According to ML-r²SCAN, a-Cr–Si–B (4 at.% Cr, 55 at.% Si and 41 at.% B) (remark: a learned potential made the glass) has a formation energy of 0.25 eV/atom.
According to ML-r2SCAN+rVV10, a-Co–B–N–H (46 at.% Co, 10 at.% B, 38 at.% N and 6 at.% H, mass density 2.353 g cm⁻³) (remark: a learned potential made the glass) has a formation energy of 0.10 eV/atom.
At the ML-r2SCAN+rVV10 level, a-In–Ge–Te–Se (30 at.% In, 32 at.% Ge, 19 at.% Te and 19 at.% Se) (remark: a learned potential made the glass) shows a formation energy of -0.15 eV/atom.
According to ML-r2SCAN+rVV10, amorphous Si65La35 oxynitride with 39% N (remark: a learned potential made the glass) has a formation energy of -2.51 eV/atom.
At the ML-r2SCAN+rVV10 level, amorphous titanium-boron-hydrogen (20 at.% Ti, 60 at.% B and 20 at.% H, mass density 1.816 g cm⁻³) (remark: a learned potential made the glass) shows a formation energy of -0.27 eV/atom.
According to ML-r2SCAN+rVV10, amorphous Ti82Nb18 at 2.250 g/cm³ (remark: a learned potential made the glass) has a formation energy of 0.24 eV/atom.
At the ML-r2SCAN+rVV10 level, a-Ge–As–Se (48 at.% Ge, 18 at.% As and 34 at.% Se) (remark: a learned potential made the glass) shows a formation energy of -0.03 eV/atom.
At the ML-r2SCAN+rVV10 level, a-ZrYOx (Zr:Y = 90:10) (remark: a learned potential made the glass) shows a formation energy of -3.69 eV/atom.
According to ML-r2SCAN+rVV10, amorphous tellurium titanium oxide (Ti/(Te+Ti) = 0.37) (remark: a learned potential made the glass) has a formation energy of -1.88 eV/atom.
According to ML-r2SCAN+rVV10, a-P–Se (32 at.% P and 68 at.% Se) (remark: a learned potential made the glass) has a formation energy of 0.02 eV/atom.
According to ML-r2SCAN+rVV10, amorphous Ga44Si34Ti14Te8 oxide (remark: a learned potential made the glass) has a formation energy of -2.46 eV/atom.
According to ML-r2SCAN+rVV10, amorphous Ge30S45Se25 (remark: a learned potential made the glass) has a formation energy of -0.23 eV/atom.
At the ML-r2SCAN+rVV10 level, a-Ta0.58W0.42Ox (remark: a learned potential made the glass) shows a formation energy of -2.66 eV/atom.
At the ML-r²SCAN level, Fe–Ga–P metallic glass (65 at.% Fe, 8 at.% Ga and 27 at.% P) (remark: a learned potential made the glass) shows a formation energy of -0.14 eV/atom.
At the ML-r2SCAN+rVV10 level, amorphous P87Ca13 at 3.084 g/cm³ (remark: a learned potential made the glass) shows a formation energy of 0.01 eV/atom.
According to ML-r2SCAN+rVV10, a-Ge–Sb–Te–Se (46 at.% Ge, 29 at.% Sb, 10 at.% Te and 15 at.% Se) (remark: a learned potential made the glass) has a formation energy of 0.06 eV/atom.